Estimates for ideal, clean interfaces

surrogate r2SCAN+rVV10 gives Ta(110) in contact with β-gallia-structured Ga2O3(010) (remark: this method failed a lab check: a work of adhesion's change between two substrates) a work of separation of 3.53 J/m².